# Estimates from a network trained on simulations for known or invented materials (not simulated directly)

Calculations on Fd-3m Gd2Sn2O7(110) on Imma MgB7(010) with ML-r²SCAN+rVV10 with HSE06 band edges (remark: 4f levels left out) yield a VBO (film relative to the substrate) of -3.0 eV. With ML-r²SCAN+rVV10 with HSE06 band edges, we obtain for F-43m GaAs(110) on Pbcn CaB2O4(101) a VBO (film relative to the substrate) of 3.9 eV. With ML-r²SCAN+rVV10 with HSE06 band edges, we obtain for Fm-3m Mg2Si(111) on Fm-3m Rb2SnCl6(111) a VBO (film relative to the substrate) of 3.3 eV. Calculations on the cubic KCl(100)/rhombohedral AgScO2(01-12) interface with ML-r²SCAN+rVV10 with HSE06 band edges yield a VBO (film relative to the substrate) of -2.1 eV. With ML-r²SCAN+rVV10 with HSE06 band edges, we obtain for the cubic Si(110)/SrAg2O2(100) [I41/amd] interface a VBO (film relative to the substrate) of 1.1 eV. Calculations on the ε-ZnO2H2(001)/cubic BeSe(110) interface, lattice match 2 with ML-r²SCAN+rVV10 with HSE06 band edges yield a VBO (film relative to the substrate) of -2.5 eV. With ML-r²SCAN+rVV10 with HSE06 band edges, we obtain for the triclinic Ca2V2O7(101)/trigonal SiO2(10-11) interface, lattice match 3 a VBO (film relative to the substrate) of 1.0 eV. With ML-r²SCAN+rVV10 with HSE06 band edges, we obtain for the rhombohedral La4Ti3O12(10-14)/tetragonal SnO(001) interface a VBO (film relative to the substrate) of -2.7 eV.